These calculated values have been blurred a little, so none is exact.

Next is a gallium–gallium defect pair (Ga(Zn)–Ga(Zn)) in ZnGaInO4 (No. 10, an ordered alloy), where approximate HSE puts the pairing energy (> 0 is attractive) for neutral defects at about -0.5 eV.
Applied to a hydrogen–vacancy defect pair (H(i)–V(Si)) in beta-Si3N4 (No. 176) (remark: the host may rearrange around v_Si–H_i(0); v_Si can rearrange into a lower defect), approximate HSE gives the pairing energy (> 0 is attractive) for neutral defects as 5.14 eV.
For the pairing energy (> 0 is attractive) for neutral defects for Nb on Ti's site next to a vacancy of O in tetragonal SrTiO3 (I4/mcm) (remark: sensitive to the host's soft mode; the perfect host can distort, which the reference lacks), the approximate HSE value is about -0.6 eV.
Based on approximate HSE, the pairing energy (> 0 is attractive) for neutral defects for Sb on Si's site next to interstitial N in diamond cubic Si (Fd-3m) is estimated at 0.8 eV.
System: a vacancy–titanium defect pair (V(O)–Ti(Zr)) in m-ZrO2; functional: approximate HSE; pairing energy (> 0 is attractive) for neutral defects: 0.74 eV.
The approximate HSE pairing energy (> 0 is attractive) for neutral defects for Al on Ga's site next to interstitial Ga in wurtzite GaN (P63mc) (remark: the host may rearrange around Al_Ga–Ga_i(+1)) is about 0.01 eV.
The entry for a magnesium–boron defect pair (Mg(Si)–B(Si)) in 4H-SiC (No. 186) (remark: B_Si–Mg_Si can rearrange into a lower defect) records the approximate HSE pairing energy (> 0 is attractive) for neutral defects as about 0.55 eV.
With the approximate HSE functional, the pairing energy (> 0 is attractive) for neutral defects for a vacancy–silicon defect pair (V(As)–Si(Ga)) in zinc-blende GaAs (remark: Si_Ga–v_As can rearrange into a lower defect; v_As can rearrange into a lower defect) works out to 1.27 eV.
Density functional theory with approximate HSE puts the pairing energy (> 0 is attractive) for neutral defects for a molybdenum–chlorine defect pair (Mo(W)–Cl(S)) in 2H-WS2 at 0.46 eV.
Approximate HSE puts the pairing energy (> 0 is attractive) for neutral defects for a lanthanum–lanthanum defect pair (La(Al)–La(Al)) in alpha-Al2O3 at 0.5 eV.
The short answer is that the approximate HSE pairing energy (> 0 is attractive) for neutral defects for an aluminum–aluminum defect pair (Al(Sn)–Al(Sn)) in rutile SnO2 (No. 136) is about -0.62 eV.
For the pairing energy (> 0 is attractive) for neutral defects for F on O's site next to interstitial H in HfO2 (Pca21), the approximate HSE value is 3.39 eV.
Note that the approximate HSE pairing energy (> 0 is attractive) for neutral defects for a hydrogen–carbon defect pair (H(i)–C(Ga)) in wurtzite GaN (No. 186) is about 4.20 eV.
If approximate HSE is used for a sodium–gallium defect pair (Na(Zn)–Ga(Zn)) in wurtzite ZnO (No. 186) (remark: a level of Na_Zn may be missing), the resulting pairing energy (> 0 is attractive) for neutral defects is about 3.4 eV.
Density functional theory with approximate HSE puts the pairing energy (> 0 is attractive) for neutral defects for a titanium–silicon defect pair (Ti(Al)–Si(Al)) in alpha-Al2O3 at 1.81 eV.
